None of the values below was calculated or measured; each is a machine-learned estimate of what the named method would yield. Some random noise has been added.

According to ML-estimated HSE06, the pair binding energy for the nearest-neighbour pair of Al at an interstitial site and a single Pd atom replacing Si in SiGe, ordered as zinc blende (the real alloy is random) (remark: all defects neutral) equals about 2.4 eV.
For a system consisting of silicon with the Ti_i defect sitting right next to Ru on a host lattice site (remark: all defects neutral), the ML-estimated HSE06 pairwise binding energy is 1.9 eV.
For reference, the ML-estimated HSE06 binding energy (drop in energy from two distant neutral defects to one neutral pair) for a pair of adjacent defects in SiGe (F-43m) comprising the Zn_i defect and one O atom in an interstitial position is about 0.8 eV.
Checked the ML-estimated HSE06 pairwise binding energy for a single Pt atom replacing Si in the first coordination shell of the W_i defect in silicon (remark: all defects neutral) and got 1.7 eV.
Applied to one Be atom in place of a host Si atom as a nearest neighbour of one N atom in place of a host Si atom in silicon, ML-estimated HSE06 gives the neutral-pair binding energy as about 2.00 eV.
The value we adopt for the ML-estimated HSE06 binding energy (cost of moving the two defects far apart, all species neutral) of an extra Na atom between lattice sites and one Y atom in place of a host Ge atom on neighbouring sites in SiGe, ordered as zinc blende (the real alloy is random) is 2.0 eV.
Note that the ML-estimated HSE06 capture energy (drop in energy on adding one neutral interstitial to the neutral cluster) for an extra Zr atom between lattice sites held at a vacancy decorated with three Bi on adjacent substitutional sites in Si (Fd-3m) is 1.4 eV.
In ML-estimated HSE06, the interstitial trapping energy (energy before capture minus energy after, neutral charge states throughout) associated with the defect in silicon made by adding Pd at an interstitial site to the dopant-decorated vacancy Mg3V is about 2.41 eV.
Q: What is the ML-estimated HSE06 pair binding energy (energy of the isolated neutral defects minus that of the neutral pair) for SiGe, ordered as zinc blende (the real alloy is random) with Li occupying one Ge site sitting right next to a single Cd atom replacing Ge? A: 2.3 eV.
ML-estimated HSE06 binding energy (neutral pair relative to its separate neutral parts, positive if bound) for a single In atom replacing Ge directly beside substitutional W in Ge (Fd-3m): -0.1 eV.
